a-Fe44Co22Si13B21 by ML-r²SCAN (remark: a learned potential made the glass) => mass density 7.09 g/cm^3
non-crystalline 49.7HfO2·18.3Al2O3·32TiO2 by ML-r2SCAN+rVV10 (remark: a learned potential made the glass) => mass density 6.39 g/cm^3
non-crystalline Ge22Se60S18 by ML-r2SCAN+rVV10 (remark: a learned potential made the glass) => mass density 3.78 g/cm^3
non-crystalline 73.9Ta2O5·26.1HfO2 by ML-r2SCAN+rVV10 (remark: a learned potential made the glass) => mass density 7.77 g/cm^3
a-Fe54W46 by ML-r²SCAN (remark: a learned potential made the glass) => mass density 13.92 g/cm^3
non-crystalline Ge42Te47Se11 by ML-r2SCAN+rVV10 (remark: a learned potential made the glass) => mass density 5.31 g/cm^3
non-crystalline Nb28Te21Se51 by ML-r2SCAN+rVV10 (remark: a learned potential made the glass) => mass density 5.13 g/cm^3
non-crystalline Si0.86W0.14O0.64N by ML-r2SCAN+rVV10 (remark: a learned potential made the glass) => mass density 3.84 g/cm^3
non-crystalline Ge21P79 by ML-r2SCAN+rVV10 (remark: a learned potential made the glass) => mass density 3.08 g/cm^3
non-crystalline As37Te47Se16 by ML-r2SCAN+rVV10 (remark: a learned potential made the glass) => mass density 5.20 g/cm^3
non-crystalline 41.5Al2O3·46.2SiO2·12.3Na2O by ML-r2SCAN+rVV10 (remark: a learned potential made the glass) => mass density 2.64 g/cm^3
non-crystalline Ge31As6Te24Se39 by ML-r2SCAN+rVV10 (remark: a learned potential made the glass) => mass density 4.72 g/cm^3